These calculated values have been blurred a little, so none is exact

approximate HSE06 run on In0.5Ga0.5As, with In and Ga in alternate (001) planes (the real alloy is mostly random), Si substituting for In next to a Sn_In substitution finished: binding energy for all-neutral constituents = -0.35 eV
approximate HSE06 run on bulk 2H-MoS2, nearest-neighbor pair of a hydrogen interstitial and oxygen on the sulfur site finished: binding energy evaluated at the valence band's top = 1.02 eV